Machine-learning estimates, not calculations

{"compound": "Nb5Te4(100) grown on LaZn(110)", "method": "ML-estimated r2SCAN+rVV10", "ideal work of separation [J m⁻²]": 1.03}
{"compound": "body-centered cubic W(110) grown on BaH2(100)", "method": "ML-estimated r2SCAN+rVV10", "remark": "this method failed a lab check: work of separation", "ideal work of separation [J m⁻²]": 2.01}
{"compound": "Au(111) grown on Li(110)", "method": "ML-estimated r2SCAN+rVV10", "ideal work of separation [J m⁻²]": 2.38}
{"compound": "Ba2ZnN2(101) grown on NiF2(110)", "method": "ML-estimated r2SCAN+rVV10", "ideal work of separation [J m⁻²]": 0.62}
{"compound": "Bi2O2Te(101) grown on Ge(111)", "method": "ML-estimated r2SCAN+rVV10", "ideal work of separation [J m⁻²]": 1.06}
{"compound": "SrCl2(111) grown on CaCO3(0001)", "method": "ML-estimated r2SCAN+rVV10", "ideal work of separation [J m⁻²]": 0.78}
{"compound": "hexagonal NbN(10-11) grown on Hf(0001)", "method": "ML-estimated r2SCAN+rVV10", "ideal work of separation [J m⁻²]": 4.12}
{"compound": "HoS(100) grown on HfSe2(0001)", "method": "ML-estimated r2SCAN+rVV10", "remark": "this method failed a lab check: work of separation", "ideal work of separation [J m⁻²]": 0.78}
{"compound": "HfC(100) grown on BaI2(100)", "method": "ML-estimated r2SCAN+rVV10", "remark": "this method failed a lab check: work of separation", "ideal work of separation [J m⁻²]": 0.31}
{"compound": "P63/m Nb3Te4(10-10) on P-6m2 ZrTe(10-11)", "method": "ML-estimated r2SCAN+rVV10", "ideal work of separation [J m⁻²]": 1.63}
{"compound": "PdHg(111) grown on Nb5Si3(101)", "method": "ML-estimated r2SCAN+rVV10", "ideal work of separation [J m⁻²]": 3.34}
{"compound": "Nb(110) on Y2SiO5(001) (X2 oxyorthosilicate structure)", "method": "ML-estimated r2SCAN+rVV10", "remark": "this method failed a lab check: a work of adhesion's change between two substrates", "ideal work of separation [J m⁻²]": 1.41}